# Predictions of a model fitted to DFT for materials that may not exist (not calculations)

We ran ML-r²SCAN+rVV10 on the (100) face of potassium barium silver telluride (KBaAg₂Te₄) (I4mm) and found that its specific surface energy is 0.47 J/m2. We ran ML-r²SCAN+rVV10 on the (010) face of barium neodymium indium sulfide (Ba₂NdInS₅) (Cmc2₁) (from the bulk band edges) (remark: 4f levels left out) and found that its E_vac − E_VBM is 6.31 eV. When glassy SiTiYOx (Si:Ti:Y = 51:36:13) is calculated with ML-r²SCAN (remark: a learned potential made the glass), the static k value is 10.1. We ran ML-r²SCAN+rVV10 on a stack of two InOBr monolayers (remark: this method failed a lab check) and found that its ideal work of separation is 0.214 J/m2. We ran ML-r²SCAN+rVV10 with HSE06 band edges on tetragonal ZnSnP₂ (101) with an orthorhombic PbZrO₃ (001) overlayer and found that its valence band discontinuity ΔE_v (positive if higher in PbZrO₃) is -1.45 eV. We ran ML-r²SCAN on the (001) face of Cs₅Na₂Si₇BiAs₈ (Pm) and found that its E_vac − E_VBM is 2.99 eV. We ran ML-HSE06 on Se substituting for P in potassium phosphide (KP) (P2₁2₁2₁) (remark: further charges may be stable) and found that its (+1/0) CTL above the VBM is 0.74 eV. We ran ML-r²SCAN+D4 on Tb₄Ti₂CrNi₂Os₉ (P-6m2) and found that its shear modulus μ is 63 GPa. We ran ML-r²SCAN on tantalum iridium gallium antimonide (Ta₂Ir₂GaSb) (I-42d) and found that its effective hole mass is 0.64 m₀. When BaTi2O4 (Pmmn) is calculated with ML-r²SCAN+U, the enthalpy of formation is -3.16 eV/atom. When melt-quenched amorphous Co–Nb–Al–B (72 at.% Co, 8 at.% Nb, 5 at.% Al and 15 at.% B) is calculated with ML-r²SCAN (remark: a learned potential made the glass), the E_form is 0.00 eV/atom. When BeCu deposited on CdSe (000-1) is calculated with ML-r²SCAN, the interface energy is 0.89 J/m2. We ran ML-r²SCAN with HSE06's shift on amorphous Si54Na28Zr18 oxide (remark: a learned potential made the glass; this method failed a lab check) and found that its estimated Tauc-plot optical bandgap is 5.86 eV. When a neutral Sc vacancy in Sc2Si4O11 (C2/c) (Sc-rich) is calculated with ML-r²SCAN, the formation energy is 15.54 eV. When In vacancy hopping in cobalt indium antimonide (CoInSb₂) (P-4m2) (ion charge: 3, path: the easiest) is calculated with ML-r²SCAN+rVV10 on a learned potential's paths, the activation barrier for hopping is 1.34 eV. We ran ML-r²SCAN+U on Ni₃Fe₂Si₄O₁₄ (C2/c) and found that its effective hole mass is 8.8 m₀.